Estimates from a network trained on simulations for real and hypothetical materials (not calculations):

When the FeB-type titanium monoboride (001)/silica(001) [P41212] interface is calculated with ML-r²SCAN+rVV10 with HSE06 band edges (remark: this method failed a lab check), the Schottky barrier Φ_n is 2.8 eV.